Estimated by a model fitted to DFT

Nb3Au(110)/ZrW2(110)
functional: ML-r2SCAN+rVV10
work of separation (WoS): 6.05 J/m2

TaNi2(001)/Pa(110)
functional: ML-r2SCAN+rVV10
work of separation (WoS): 4.32 J/m2

TaNi3(100)/PtSn2(111)
functional: ML-r2SCAN+rVV10
work of separation (WoS): 2.56 J/m2

Fe(100)/AlB2(10-12)
functional: ML-r2SCAN+rVV10
work of separation (WoS): 3.85 J/m2

LaCd(100)/CuAu(001)
functional: ML-r2SCAN+rVV10
work of separation (WoS): 3.06 J/m2

LaPb3(100)/LaZn(110)
functional: ML-r2SCAN+rVV10
work of separation (WoS): 1.6 J/m2

YZn(100)/CaMg2N2(10-11)
functional: ML-r2SCAN+rVV10
remark: this method failed a lab check: work of separation
work of separation (WoS): 1.64 J/m2

FeAl3Si2(110)/Sr2Si(010)
functional: ML-r2SCAN+rVV10
remark: this method failed a lab check: work of separation
work of separation (WoS): 1.73 J/m2

BaSiO3(001)/La2Si2O7(001)
functional: ML-r2SCAN+rVV10
work of separation (WoS): 0.98 J/m2

Mn3Ga(001)/YSi(010)
functional: ML-r2SCAN+rVV10
work of separation (WoS): 2.19 J/m2

Ni3Si(110)/Sr2TiO4(110)
functional: ML-r2SCAN+rVV10
remark: this method failed a lab check: work of separation
work of separation (WoS): 1.45 J/m2

Ba3As2O8(0001)/Ca3BiN(110)
functional: ML-r2SCAN+rVV10
work of separation (WoS): 0.79 J/m2

Pnma TcP3(100) on 6H SiC(10-10)
functional: ML-r2SCAN+rVV10
work of separation (WoS): 3.83 J/m2

PtSb(10-10)/HoRh(110)
functional: ML-r2SCAN+rVV10
work of separation (WoS): 2.14 J/m2

ScNi2(100)/PtTe2(0001)
functional: ML-r2SCAN+rVV10
work of separation (WoS): 2.21 J/m2

Mo5Si3(100)/K2SnCl6(100)
functional: ML-r2SCAN+rVV10
remark: this method failed a lab check: work of separation
work of separation (WoS): 1.24 J/m2

SrTl(100)/CaF2(110)
functional: ML-r2SCAN+rVV10
remark: this method failed a lab check: work of separation
work of separation (WoS): 0.54 J/m2

Mg(10-10)/Cu2CdSnTe4(101)
functional: ML-r2SCAN+rVV10
remark: this method failed a lab check: work of separation
work of separation (WoS): 1.17 J/m2

BaNb7O9(001)/TiNiSn(100)
functional: ML-r2SCAN+rVV10
remark: this method failed a lab check: work of separation
work of separation (WoS): 1.51 J/m2

YPd3(111)/SrS(100)
functional: ML-r2SCAN+rVV10
remark: this method failed a lab check: work of separation
work of separation (WoS): 1.13 J/m2

SrNb4O6(001)/Cr(100)
functional: ML-r2SCAN+rVV10
work of separation (WoS): 2.73 J/m2

HoS(100)/PrMg2(100)
functional: ML-r2SCAN+rVV10
work of separation (WoS): 1.27 J/m2

HfIr3(111)/AlN(11-20)
functional: ML-r2SCAN+rVV10
remark: this method failed a lab check: work of separation
work of separation (WoS): 2.88 J/m2

cubic C(111)/t-ZrO2(100)
functional: ML-r2SCAN+rVV10
work of separation (WoS): 0.55 J/m2